# Neural-network predictions

- Rb₂Se₂S (Pmc2₁), (110) surface plane: ML-r²SCAN ionization energy 3.89 eV
- CeAs4O12 (P4/nbm), (111) surface: ML-r²SCAN ionization energy 8.07 eV
- BaBr₂·2H₂O (C2/c), (010) surface plane: ML-r²SCAN ionization energy 6.72 eV
- hafnium triselenide (P2₁/m), (001) surface plane: ML-r2SCAN+rVV10 ionization energy 5.56 eV
- ordered Ga₁.₅Al₀.₅O₃ (Cm), (010) surface plane: ML-r²SCAN ionization energy 7.01 eV
- (PO)(AsF4) (P212121), (001) surface: ML-r2SCAN+rVV10 ionization energy 7.90 eV
- Ni₂La₂O₃S₂ (I4/mmm), (001) surface plane: ML-r²SCAN ionization energy 5.87 eV
- BaGeAs₂ (I4̄2d), (101) surface plane: ML-r²SCAN ionization energy 3.20 eV